NbV5C3 in C2/m, (100) surface by ML-PBEsol -> surface energy per unit area 3.03 J/m²
Ni4VTe3 in P4/nmm by ML-r2SCAN -> plasma frequency ω_p 2.79 eV
BaTi0.25Hf0.75O3/Ba0.5Pb0.5Zr0.5Ti0.5O3 heterostructure grown on KTaO3(001) by an ML model of a dielectric-dependent hybrid + spin-orbit coupling (remark: this method failed a lab check) -> band offset VBM(BaHf0.75Ti0.25O3) − VBM(Ba0.5Pb0.5Zr0.5Ti0.5O3) -0.94 eV
strontium orthotellurate (Sr3TeO6) in P21/c, (1 0 0) surface plane by ML-r2SCAN -> surface energy per unit area 1.15 J/m²
Ta5Si3 in contact with GaN(10-10) by ML-r²SCAN with HSE06 band edges (remark: this method failed a lab check) -> n-type Schottky barrier height 0.84 eV
Au3 Gd1 Pt1 in I4mm by ML-r2SCAN -> modulus of rigidity 29.1 GPa
Al1 Ge1 O3 in P-31m by ML-r2SCAN -> lattice contribution to the thermal conductivity at room temperature (directional average, single isotope per element, r2SCAN + BTE) 44 W/m-K
Cd1 La1 Na1 O6 Te1 in P21/m by ML-r2SCAN -> m_e* 0.46 m₀
tin selenohypodiphosphate (Sn2P2Se6) in P21/c, C_{Se}, in the growth environment that most promotes this defect by ML-r²SCAN+rVV10 with HSE06 band edges (remark: further charges may be stable) -> defect formation enthalpy with the Fermi energy at midgap 2.83 eV
amorphous ZrO2–Ta2O5–HfO2–TiO2 (60.1 mol% ZrO2, 15.6 mol% Ta2O5, 15 mol% HfO2, 9.2 mol% TiO2) by ML-r²SCAN+rVV10 (remark: a learned potential made the glass) -> elastic modulus 125 GPa
potassium cadmium trichloride (KCdCl3) in P63/mmc by ML-GW (G₀W₀@r²SCAN) -> estimated bandgap energy 6.32 eV
In1 Mg1 in P4/mmm, (1 0 1) surface plane by ML-RPBE -> ΔE_N (RPBE) 0.51 eV
YZn2Si2 in I4/mmm by ML-r2SCAN -> bulk resistivity at room temperature 19.3 uOhm cm
Sb2 Si1 Zn1 in I-43m, Sb_{i} by ML-r²SCAN+rVV10 with HSE06 band edges (remark: further charges may be stable) -> E(0/-) - E_VBM 0.51 eV
Ba3 Cl2 O4 Zr1 in Amm2 by ML-HSE06 -> estimated bandgap energy 5.03 eV
As2 Hf1 O8 Sr1 in C2/c by ML-r2SCAN -> estimated bandgap energy 4.67 eV